crystal & symmetry & case & functional & result \\
\hline
Ni$_{9}$Al$_{4}$Si$_{12}$ & F$\bar{4}$3m & - & ML-r2SCAN & N(E$_{F}$) 0.194 per eV per atom \\
Fe3Au7O13F & R3c & - & ML-r²SCAN+U & energy difference from the first conduction band to the next with the same spin 0.08 eV \\
MgSn$_{2}$O$_{3}$ & Pnma & at 300 kelvin & ML-r²SCAN+rVV10 & mode-heat-capacity-weighted average anharmonic linewidth as a percentage of frequency 2.81 \\
Li4In4Sn & Immm & - & ML-r2SCAN & plasma frequency along the direction where it is lowest 5.00 eV \\